# Neural-network predictions for known or invented materials (not first-principles results)

| compound | method | remark | result |
|---|---|---|---|
| Si (100) (Fd$\bar{3}$m) covered by SrO$_{2}$ (001) (I4/mmm), coincidence cell 3 | ML-r2SCAN+rVV10 with HSE06 band edges | - | valence band lineup (SrO$_{2}$ measured from Si) -1.06 eV |
| ZnSnF$_{6}$ (01$\bar{1}$2) (R$\bar{3}$) covered by BaTe (100) (Fm$\bar{3}$m) | ML-r2SCAN+rVV10 with HSE06 band edges | - | valence band lineup (BaTe measured from ZnSnF$_{6}$) 5.68 eV |
| CdAs$_{2}$ (110) (I4$_{1}$22) covered by ScAl$_{3}$N$_{4}$ (010) (Cm) [wurtzite (11-20)] | ML-r2SCAN+rVV10 with HSE06 band edges | - | valence band lineup (ScAl$_{3}$N$_{4}$ measured from CdAs$_{2}$) -1.79 eV |
| PbTe (100) (Fm$\bar{3}$m) covered by Si$_{3}$Ge (210) (P$\bar{4}$m2) [diamond structure (310)] | ML-r2SCAN+rVV10 with HSE06 band edges | - | valence band lineup (Si$_{3}$Ge measured from PbTe) 0.22 eV |
| cubic MgAl2O4(110)/rhombohedral LiCoO2(10-14) heterointerface | ML-r2SCAN+rVV10 with HSE06 band edges | - | valence band lineup (MgAl$_{2}$O$_{4}$ measured from LiCoO$_{2}$) -1.47 eV |
| GaAs (110) (F$\bar{4}$3m) covered by BiI$_{3}$ (0001) (R$\bar{3}$) | ML-r2SCAN+rVV10 with HSE06 band edges | - | valence band lineup (BiI$_{3}$ measured from GaAs) -1.69 eV |
| RbLuO$_{2}$ (0001) (R$\bar{3}$m) covered by Al$_{4}$CO$_{4}$ (010) (Cmc2$_{1}$) | ML-r2SCAN+rVV10 with HSE06 band edges | - | valence band lineup (Al$_{4}$CO$_{4}$ measured from RbLuO$_{2}$) -3.86 eV |
| MgF$_{2}$ (110) (P4$_{2}$/mnm) covered by SrF$_{2}$ (111) (Fm$\bar{3}$m) | ML-r2SCAN+rVV10 with HSE06 band edges | - | valence band lineup (SrF$_{2}$ measured from MgF$_{2}$) 0.59 eV |
| Cu$_{2}$HgSiS$_{4}$ (010) (Pmn2$_{1}$) covered by AgScO$_{2}$ (01$\bar{1}$2) (R$\bar{3}$m) | ML-r2SCAN+rVV10 with HSE06 band edges | - | valence band lineup (AgScO$_{2}$ measured from Cu$_{2}$HgSiS$_{4}$) -0.79 eV |
| BAs (110) (F$\bar{4}$3m) covered by K$_{2}$SiF$_{6}$ (110) (Fm$\bar{3}$m), coincidence cell 3 | ML-r2SCAN+rVV10 with HSE06 band edges | - | valence band lineup (K$_{2}$SiF$_{6}$ measured from BAs) -5.74 eV |
| BiGaO$_{3}$ (010) (Pcca) covered by TlCl (110) (Pm$\bar{3}$m) | ML-r2SCAN+rVV10 with HSE06 band edges | - | valence band lineup (TlCl measured from BiGaO$_{3}$) 0.30 eV |
| MoSe$_{2}$ (0001) (P6$_{3}$/mmc) covered by HfZrO$_{4}$ (102) (P2$_{1}$) [ferroelectric hafnia (210)] | ML-r2SCAN+rVV10 with HSE06 band edges | - | valence band lineup (HfZrO$_{4}$ measured from MoSe$_{2}$) -1.81 eV |
| SnO$_{2}$ (101) (P4$_{2}$/mnm) covered by BaTiO$_{3}$ (11$\bar{2}$0) (R3m) | ML-r2SCAN+rVV10 with HSE06 band edges | - | valence band lineup (BaTiO$_{3}$ measured from SnO$_{2}$) 0.05 eV |
| MoTe$_{2}$ (0001) (P6$_{3}$/mmc) covered by CaNb$_{2}$O$_{6}$ (010) (Pbcn) | ML-r2SCAN+rVV10 with HSE06 band edges | - | valence band lineup (CaNb$_{2}$O$_{6}$ measured from MoTe$_{2}$) -3.26 eV |
| CsICl$_{2}$ (01$\bar{1}$2) (R$\bar{3}$m) covered by ZnO (0001)A (P6$_{3}$mc) | ML-r2SCAN+rVV10 with HSE06 band edges | - | valence band lineup (ZnO measured from CsICl$_{2}$) -0.60 eV |
| Pca21 Bi2MoO6(100) on Pm-3m KHgF3(100) | ML-r2SCAN+rVV10 with HSE06 band edges | - | valence band lineup (Bi$_{2}$MoO$_{6}$ measured from KHgF$_{3}$) -0.08 eV |
| R-3 CaPdF6(01-12) on I-4 Cu2ZnSnS4(100) | ML-r2SCAN+rVV10 with HSE06 band edges | - | valence band lineup (CaPdF$_{6}$ measured from Cu$_{2}$ZnSnS$_{4}$) -3.14 eV |
| P-3m1 SrMg2N2(10-11) on C2/m SrBi2O4(100) | ML-r2SCAN+rVV10 with HSE06 band edges | - | valence band lineup (SrMg$_{2}$N$_{2}$ measured from SrBi$_{2}$O$_{4}$) 1.98 eV |
| ZnS (110) (F$\bar{4}$3m) covered by ScPtSb (110) (F$\bar{4}$3m) | ML-r2SCAN+rVV10 with HSE06 band edges | - | valence band lineup (ScPtSb measured from ZnS) 2.27 eV |
| La$_{2}$O$_{3}$ (01$\bar{1}$1) (P$\bar{3}$m1) covered by Te$_{2}$O$_{5}$ (10$\bar{1}$) (P2$_{1}$) | ML-r2SCAN+rVV10 with HSE06 band edges | - | valence band lineup (Te$_{2}$O$_{5}$ measured from La$_{2}$O$_{3}$) -1.05 eV |
| cubic Rb2PtCl6(100)/orthorhombic GeSe(100) heterointerface | ML-r2SCAN+rVV10 with HSE06 band edges | - | valence band lineup (Rb$_{2}$PtCl$_{6}$ measured from GeSe) -1.73 eV |
| Ga$_{2}$AsP (100) (P$\bar{4}$m2) [zincblende (110)] covered by AgScO$_{2}$ (01$\bar{1}$2) (R$\bar{3}$m) | ML-r2SCAN+rVV10 with HSE06 band edges | - | valence band lineup (AgScO$_{2}$ measured from Ga$_{2}$AsP) -1.78 eV |
| Fm-3m TbN(100) on Fm-3m BaTe(100) | ML-r2SCAN+rVV10 with HSE06 band edges | 4f levels left out | valence band lineup (TbN measured from BaTe) 0.65 eV |
| Fm-3m MgS(100) on R-3m RbDyO2(0001) | ML-r2SCAN+rVV10 with HSE06 band edges | 4f levels left out | valence band lineup (MgS measured from RbDyO$_{2}$) -3.03 eV |